Estimated by a model fitted to DFT

CoAl(110)/CrB$_4$(100) interface
functional: ML-r2SCAN+rVV10
separation work: 4.4 J/m²

Ni$_3$Se$_2$(10$\bar{1}$1)/tetragonal YSi$_2$(001) interface
functional: ML-r2SCAN+rVV10
separation work: 1.3 J/m²

HoS(100)/CuInS$_2$(101) interface
functional: ML-r2SCAN+rVV10
remark: this method failed a lab check: work of separation
separation work: 1.2 J/m²

NiAs(10$\bar{1}$0)/NiAl(110) interface
functional: ML-r2SCAN+rVV10
separation work: 1.8 J/m²

BaAg$_2$(011)/TiSi$_2$(021) [Cmcm] interface
functional: ML-r2SCAN+rVV10
separation work: 1.5 J/m²

Pnma ZrPtGe(101) on Fm-3m Cu(100)
functional: ML-r2SCAN+rVV10
separation work: 3.1 J/m²

P63/mmc Ti3Al(10-10) on Cmcm InPO4(001)
functional: ML-r2SCAN+rVV10
remark: this method failed a lab check: work of separation
separation work: 3.5 J/m²

Ni$_3$Si(100)/RbHoO$_2$(0001) interface
functional: ML-r2SCAN+rVV10
remark: this method failed a lab check: work of separation
separation work: 0.5 J/m²

fcc Co(111)/HoRh(111) interface
functional: ML-r2SCAN+rVV10
separation work: 3.5 J/m²

Pd(100)/FeSe$_2$(101) interface
functional: ML-r2SCAN+rVV10
remark: this method failed a lab check: work of separation
separation work: 2.3 J/m²

HfS$_2$(0001)/TlAsS$_2$(001) interface
functional: ML-r2SCAN+rVV10
separation work: 0.3 J/m²

P63/mmc Ti(10-10) on Fm-3m NaF(100)
functional: ML-r2SCAN+rVV10
remark: this method failed a lab check: work of separation
separation work: 0.7 J/m²

K(110)/AlTaO$_4$(010) interface
functional: ML-r2SCAN+rVV10
remark: this method failed a lab check: work of separation
separation work: 0.7 J/m²

Pm-3m TiIr3(100) on P63/mmc NiSb(10-11)
functional: ML-r2SCAN+rVV10
separation work: 3.8 J/m²

film of Pb(001) on VN(110) (rock salt type)
functional: ML-r2SCAN+rVV10
remark: this method has passed no lab check, and failed one on pairs that react
ideal work of separation (W$_{sep}$): 1.4 J/m²

Sr$_4$P$_2$O(001)/K$_2$PdCl$_4$(001) interface
functional: ML-r2SCAN+rVV10
separation work: 0.9 J/m²